Estimates for ideal, clean interfaces

{"formula": "Fm-3m NbC(100) on Fm-3m ScSb(100)", "xc": "ML-predicted r²SCAN+rVV10", "work of separation [J/m²]": 0.9}
{"formula": "TiN(001)/Y-ended aluminium diboride-type YB2(11−21) interface", "xc": "ML-predicted r²SCAN+rVV10", "remark": "this method has passed no lab check, and failed one on pairs that react", "work of separation [J/m²]": 1.2}
{"formula": "YMg(111) grown on MoSi2(001)", "xc": "ML-predicted r²SCAN+rVV10", "work of separation [J/m²]": 2.8}
{"formula": "RbN3(001) grown on ZrCoBi(100)", "xc": "ML-predicted r²SCAN+rVV10", "work of separation [J/m²]": 0.9}
{"formula": "Mo(100) grown on LaTe(100)", "xc": "ML-predicted r²SCAN+rVV10", "work of separation [J/m²]": 2.5}
{"formula": "C2/c Ba2ZnO3(001) on Fm-3m GeTe(100)", "xc": "ML-predicted r²SCAN+rVV10", "work of separation [J/m²]": 1}
{"formula": "Nb5Si3(100) grown on Sr3GeO(010)", "xc": "ML-predicted r²SCAN+rVV10", "remark": "this method failed a lab check: work of separation", "work of separation [J/m²]": 1.7}
{"formula": "Pd4Se(100) grown on TiO2(101) (I41/amd)", "xc": "ML-predicted r²SCAN+rVV10", "remark": "this method failed a lab check: work of separation", "work of separation [J/m²]": 1}